Within ML-r2SCAN+U, Li4Ni3Co3Mo2O16 [Cm] is found to have a shear modulus of 65 GPa.